Machine-learning estimates, not calculations

Crystal & Theory & Remark & Work of separation [J/m²] \\
\hline
Pd(111) coating on Ti$_2$N(110) (anti-rutile type) & ML-r2SCAN+rVV10 & this method has passed no lab check, and failed one on pairs that react & 4.3 \\
MAX-phase V$_2$GaC(10$\bar{1}$0) on top of tetragonal Ba$_2$ZnN$_2$(110) & ML-r2SCAN+rVV10 & this method failed a lab check: work of separation & 1.3 \\
Pm-3m PrCd(111) on Pm-3m ErMg(111) & ML-r2SCAN+rVV10 & - & 2.5 \\
monoclinic NbTe$_2$(20$\bar{1}$) on top of orthorhombic ZrSi(001) & ML-r2SCAN+rVV10 & - & 1.1 \\
cubic YPt$_3$(110) on top of cubic Mg$_3$NF$_3$(100) & ML-r2SCAN+rVV10 & this method failed a lab check: work of separation & 1.9 \\
orthorhombic perovskite SrNbO$_3$(100) on top of tetragonal WB(001) & ML-r2SCAN+rVV10 & - & 2.4 \\
tetragonal HgCdTe$_2$(100) [zincblende (110)] on top of cubic SrTiO$_3$(110) & ML-r2SCAN+rVV10 & - & 0.4 \\
MAX-phase Zr$_2$InN(0001) on top of CaCu5-type YCo$_5$(0001) & ML-r2SCAN+rVV10 & - & 4.7 \\
hexagonal Zr$_5$Al$_3$C(0001) on top of TiSi$_2$(010) (Fddd) & ML-r2SCAN+rVV10 & - & 3.8 \\
hexagonal GaS(0001) on top of orthorhombic Ag$_2$GeS$_3$(100) & ML-r2SCAN+rVV10 & - & 0.2 \\
β-CdUO$_4$(010) on top of wurtz-stannite AgCd$_2$GaS$_4$(100) & ML-r2SCAN+rVV10 & - & 0.7 \\
orthorhombic Ba$_2$ZnBi$_2$(011) on top of rhombohedral KNdS$_2$(0001) & ML-r2SCAN+rVV10 & - & 0.4 \\
palmierite-type Sr$_3$V$_2$O$_8$(01$\bar{1}$2) on top of hexagonal InN(10$\bar{1}$0) & ML-r2SCAN+rVV10 & - & 1.5 \\
orthorhombic NiGe(101) on top of tetragonal Sr$_4$As$_2$O(110) & ML-r2SCAN+rVV10 & this method failed a lab check: work of separation & 1.2 \\
cubic CoSi$_2$(110) on top of monoclinic AlNbO$_4$(110) & ML-r2SCAN+rVV10 & this method failed a lab check: work of separation & 1.3 \\
cubic Nb$_3$Sn(110) on top of orthorhombic Y$_3$Ge$_5$(010) & ML-r2SCAN+rVV10 & - & 3.4 \\
Os(0001) coating on Ti-terminated Ti$_3$SiC$_2$(0001) (312 MAX type) & ML-r2SCAN+rVV10 & this method has passed no lab check, and failed one on pairs that react & 5.7 \\
NiAl(110) coating on TiAl-terminated Ti$_3$AlN(111) (antiperovskite type) & ML-r2SCAN+rVV10 & this method has passed no lab check, and failed one on pairs that react & 3.7 \\
TaN(10$\bar{1}$0) (P$\bar{6}$2m) on top of orthorhombic LaScO$_3$(001) & ML-r2SCAN+rVV10 & this method failed a lab check: work of separation & 2.4 \\
hexagonal Ho(0001) on top of cubic SrTl(111) & ML-r2SCAN+rVV10 & - & 1.8 \\
tetragonal TaRu(110) on top of cubic LaCd(110) & ML-r2SCAN+rVV10 & - & 2.8 \\
hexagonal TaB$_2$(0001) on top of orthorhombic TaNi$_3$(001) & ML-r2SCAN+rVV10 & - & 5.3 \\
cubic CoGa(110) on top of monoclinic SrBi$_2$O$_4$(100) & ML-r2SCAN+rVV10 & this method failed a lab check: work of separation & 0.4 \\
orthorhombic NiSi(001) on top of FeSi-type PdGa(110) & ML-r2SCAN+rVV10 & - & 3.2 \\